| Compound | Symmetry | Case | Method | Remark | Result |
|---|---|---|---|---|---|
| PdMgAu (111) | Cmmm | - | ML-r2SCAN | - | work function φ 4.29 eV |
| Ga–Te–Se glass (33 at.% Ga, 12 at.% Te and 55 at.% Se) | - | - | an ML model of a learned potential | - | ρ 4.66 g/cm3 |
| WRe4OsC4 | P-6m2 | - | ML-r2SCAN | - | E_f -0.07 eV atom⁻¹ |
| MnFe3P2 (010) | Pmc2_1 | - | ML-r2SCAN | - | work function φ 4.31 eV |
| Rb2USi3O9 | P63/m | - | ML-r2SCAN+U | - | predicted bandgap 1.99 eV |
| PdGe32P31 (211) | P-43m | - | ML-r2SCAN | - | surface energy per unit area 0.89 J m-2 |
| ErPtGa (210) | Pnma | - | ML-RPBE | - | adsorption energy of OH calculated with the RPBE functional -1.33 eV |
| Li5CuS3 | C2/c | - | ML-r2SCAN | - | predicted bandgap 2.53 eV |
| interface of Al0.0625Ga0.9375As0.3125P0.6875 with GaAs, coherently strained to (001)-oriented AlAs0.1875P0.8125 | - | - | ML-HSE06 + spin-orbit coupling | this method failed a lab check | conduction band step from Al0.0625Ga0.9375As0.3125P0.6875 to GaAs -0.11 eV |
| ZnMn4O5 | I4/m | - | ML-HSE06 | - | electronic contribution to the dielectric constant 4.57 |
| K2ZnSnSe4 (100) | P4/nbm | from the bulk band edges | ML-HSE06 | - | IP 6.33 eV |
| crystalline NbZrC2 on amorphous ZrO2 with 4.5 O/nm² between them | - | - | ML-r2SCAN | a learned potential made the glass | work per unit area to separate the interface without relaxation 3.78 J m-2 |